ML estimates for possibly hypothetical materials.

With ML-r2SCAN, we obtain for Ca2Mg4NiSe7 [R-3m, rhombohedral] an electron effective mass m* of 2.8 m0. With ML-r2SCAN, we obtain for C13H9BrN4 [Cc, monoclinic] an electron effective mass m* of 7.0 m0.